Estimated by a model fitted to DFT

P42/mnm RuO2(110) on Pm-3m ZrIr3(100) was studied in surrogate r2SCAN+rVV10, where its work of separation equals 3.5 J/m².